Machine-learning estimates, not calculations

Crystal & Space group & Case & Theory & Activation energy for migration [eV] \\
\hline
BeO & P63mc & I_O with a neighbouring V_O with charge +1, wurtzite & ML-predicted r2SCAN & 4.86 \\